Estimated by a model fitted to DFT

ML-estimated r2SCAN+rVV10 gives a film of cubic Fe (110) on perovskite CaSnO3 (010) (remark: this method failed a lab check: work of separation) a work of separation per unit area of 2.65 J m⁻².
ML-estimated r2SCAN+rVV10 gives a film of cubic La (111) on tetragonal Ti5Si4 (100) a work of separation per unit area of 2.86 J m⁻².
ML-estimated r2SCAN+rVV10 gives the Mg (0001)–Li2CO3 (001) interface (remark: this method failed a lab check: a work of adhesion's change between two substrates) an interface separation energy of 0.3 J m⁻².
ML-estimated r2SCAN+rVV10 predicts that a film of cubic MgAu (110) on tetragonal ZnCN2 (110) (remark: this method failed a lab check: work of separation) has a work of separation per unit area of 0.87 J m⁻².
ML-estimated r2SCAN+rVV10 predicts that a film of hexagonal YCuO2 (11-22) on cubic MgRh2O4 (100) has a work of separation per unit area of 2.19 J m⁻².
ML-estimated r2SCAN+rVV10 predicts that a film of rock-salt TbAs (100) on cubic InAs (110) (remark: this method failed a lab check: work of separation) has a work of separation per unit area of 0.78 J m⁻².
ML-estimated r2SCAN+rVV10 gives a film of cubic Ir3Ge7 (100) on cubic TaN (100) a work of separation per unit area of 2.18 J m⁻².
ML-estimated r2SCAN+rVV10 gives a film of perovskite LaLuO3 (001) on tetragonal ZnSnAs2 (110) a work of separation per unit area of 1.22 J m⁻².
ML-estimated r2SCAN+rVV10 predicts that Pm-3m VIr3(100) on Fm-3m KF(100) (remark: this method failed a lab check: work of separation) has a work of separation per unit area of 0.61 J m⁻².
ML-estimated r2SCAN+rVV10 predicts that a film of tetragonal ZnSiAs2 (110) on tetragonal ZnSnP2 (110) has a work of separation per unit area of 1.86 J m⁻².
ML-estimated r2SCAN+rVV10 predicts that a film of hexagonal La (0001) on cubic Co2MnSi (110) has a work of separation per unit area of 3.06 J m⁻².
ML-estimated r2SCAN+rVV10 gives a film of hexagonal Ho (0001) on MAX-phase Ti2AlN (0001) a work of separation per unit area of 3.35 J m⁻².